Machine-learning estimates, not calculations

- Al2O3, P on the O site paired with a O vacancy with charge +1, θ-phase: estimated r2SCAN migration barrier 2.7 eV
- ZrO2 [P21/c], Fe on Zr moving with a neighbouring V_Zr with charge 0, monoclinic: surrogate r2SCAN migration barrier 2.98 eV
- Si [Fd-3m], Fe migration by the vacancy mechanism, diamond-cubic, on Si's site, paired with a vacancy of Si, charge -1: estimated r2SCAN long-range migration barrier 1.35 eV
- SnO, S_int with charge 0, tetragonal: ML-estimated HSE06 diffusion barrier 0.91 eV
- bixbyite Y2O3, As on the O site paired with a O vacancy, q = -1: ML-estimated HSE06 kinetic barrier to long-range diffusion 3.12 eV
- TiN [Fm-3m], vacancy-assisted Ru on N sites (with V_N), rock-salt: ML-estimated r2SCAN migration enthalpy 3.79 eV
- Y3Al5O12 [Ia-3d], rhenium migration by the interstitial mechanism, garnet, charge +2: ML-predicted HSE06 migration barrier 1.42 eV
- CaF2 [Fm-3m], Nb migration by the vacancy mechanism, fluorite-type, on Ca's site, paired with a vacancy of Ca, charge +1: ML-estimated r2SCAN migration energy 2.9 eV